BiTaO4 (C2/c)
functional: ML-r2SCAN meta-GGA
specific heat cv at 298 K: 0.26 J g⁻¹ K⁻¹

ScCoPb2 (Cmcm)
functional: ML-r2SCAN meta-GGA
specific heat cv at 298 K: 0.19 J g⁻¹ K⁻¹

TiNiP (Pnma)
functional: ML-r2SCAN meta-GGA
specific heat cv at 298 K: 0.47 J g⁻¹ K⁻¹

Mg3GdRhO6 (R-3c)
functional: ML-r2SCAN meta-GGA
specific heat cv at 298 K: 0.50 J g⁻¹ K⁻¹

Na4BaP2 (R-3m)
functional: ML-r2SCAN+rVV10
specific heat cv at 298 K: 0.55 J g⁻¹ K⁻¹

Zn2Ge3O8 (C2/m)
functional: ML-r2SCAN+U
specific heat cv at 298 K: 0.49 J g⁻¹ K⁻¹

AgScTe2O8 (Cmmm)
functional: ML-r2SCAN meta-GGA
specific heat cv at 298 K: 0.43 J g⁻¹ K⁻¹

Ba3Ca2Al4Ga3As3 (P1)
functional: ML-r2SCAN+rVV10
specific heat cv at 298 K: 0.34 J g⁻¹ K⁻¹